Values estimated by a neural network for possibly hypothetical materials (not simulated directly).

Formula, Space group, Case, Theory, Remark, Result
ZnNi16SbPd3, P1, -, ML-r2SCAN meta-GGA, -, Drude plasma energy ħΩ_p 3.9 eV
ytterbium manganite(100), No. 62, -, ML-RPBE, -, energy of nitrogen adsorption with the revised Perdew–Burke–Ernzerhof (RPBE) functional 1.8 eV
bilayer YS₂I, -, -, ML-r²SCAN+rVV10, this method failed a lab check, W_sep 0.25 J m⁻²
Ba₃CaCe₄P₈(101̄4), No. 166, -, ML-r2SCAN meta-GGA, -, valence band maximum below the vacuum level 3.9 eV
CaSe2, C2/c, -, ML-r²SCAN+rVV10, -, ΔH_f -1.4 eV atom⁻¹
MgZrSnO3, P3m1, (20-21) surface, ML-r²SCAN+rVV10, -, specific surface energy 1.1 J m⁻²
amorphous La68Al23Si9 oxide, -, -, ML-HSE06 hybrid DFT, a learned potential made the glass, predicted electronic gap counting tail states 5.1 eV
film of Y on AlN(101̄0), -, -, ML-r²SCAN with HSE06 band edges, this method failed a lab check, barrier height Φ_Bn 2.3 eV